crystal; symmetry; theory; compressional wave velocity [km/s]
trigonal La3HfScP3; P3m1; ML-r2SCAN; 4.55
monoclinic SnCuO3; P21/c; ML-r2SCAN; 6.30